Properties predicted by machine learning for possibly hypothetical materials.

interface between Tl3Rh and a-HfO2; ML-r2SCAN (remark: a learned potential made the glass); unrelaxed work of adhesion 0.33 J/m²
crystalline TiN on amorphous HfO2; ML-r2SCAN (remark: a learned potential made the glass); unrelaxed work of adhesion 1.80 J/m²
interface between Mo3Ni and a-SiO2; ML-r2SCAN (remark: a learned potential made the glass); unrelaxed work of adhesion 1.40 J/m²
interface between Y3Pd and a-ZrO2; ML-r2SCAN (remark: a learned potential made the glass); unrelaxed work of adhesion 4.43 J/m²